Surrogate-model predictions for materials that may not exist (not first-principles results):

Q: What does ML-r2SCAN+rVV10 give for Ga3AlScCs3Te8Se (space group #2)?
A: The modulus of rigidity is 8.8 GPa.

Task: estimate the ML-HSE06+SOC result for the InAs/In0.3125Al0.25Ga0.4375As heterojunction, strained to InP (001) (remark: this method failed a lab check).
Answer: valence band discontinuity ΔEv (positive if higher in the first layer) 0.21 eV

Task: estimate the ML-r2SCAN+rVV10 with HSE06 band edges result for a Tl(10-10) contact to 1L arsenene (remark: this method failed a lab check).
Answer: Schottky barrier to the conduction band 0.52 eV

Task: estimate the ML-r2SCAN+rVV10 with HSE06 band edges result for R-3m NaYS2(10-14) on P63mc BeO(10-10).
Answer: valence band discontinuity ΔEv (positive if higher in the film) 2.35 eV

Task: estimate the ML-r²SCAN result for the (31-3) facet of Fe5Mn2Cu5 (space group #12).
Answer: work function φ 4.63 eV

Task: estimate the ML-HSE result for Se5Pt4 (space group #62).
Answer: estimated bandgap energy 0.48 eV

Q: What does ML-r2SCAN+rVV10 give for NbRb3TeS3 (space group #62)?
A: The modulus of rigidity is 7.5 GPa.

Q: What does ML-r²SCAN give for C16H17ClO6 (space group #5) (remark: without LO-TO splitting)?
A: The maximum zone-center phonon frequency (no LO-TO splitting) is 3266 cm^-1.